According to ML-r2SCAN, a (10-11) slab of SrMg₂Pt₃ intermetallic in #191 has an E_vac − E_F of 3.49 eV.

According to ML-r2SCAN, the (102) surface of ScHfGe in I4/mmm has an E_vac − E_F of 3.69 eV.

According to ML-r2SCAN, a (010) slab of SrBe₂GeAs₄ in #42 has an E_vac − E_F of 4.13 eV.

At the ML-r2SCAN level, a (010) slab of strontium tantalum osmium telluride Sr₄Ta₅Os₂Te in #38 shows an E_vac − E_F of 2.72 eV.